Output of a DFT surrogate for possibly hypothetical materials (not simulated directly)

Formula	Space group	Case	Functional	Result
Mo	-	dilute Nb impurity	ML-r2SCAN	ΔH_sol (elemental solute reference) -0.5 eV
AuLaMgSi₂	I4̄m2	-	ML-r2SCAN	B_0 91 GPa